# Neural-network predictions for possibly hypothetical materials

ML-r²SCAN+rVV10 run on cubic Na2Se(111) on a hexagonal Tb(10-10) substrate (remark: this method failed a lab check) finished: work of separation (WoS) = 0.82 J/m^2
ML-r²SCAN+rVV10 with HSE06 band edges run on NiAl(110)–ML phosphorene interface (remark: this method failed a lab check) finished: Ec − EF at the interface = 0.46 eV
ML-r2SCAN meta-GGA run on Li2Sc2ZrS6 (space group P-31m) (remark: without LO-TO splitting) finished: highest-frequency Γ mode without LO–TO splitting = 369 cm⁻¹
ML-r2SCAN meta-GGA run on BaAl2Si2S8 (space group P-3) finished: ion-clamped dielectric constant (r²SCAN) = 4.24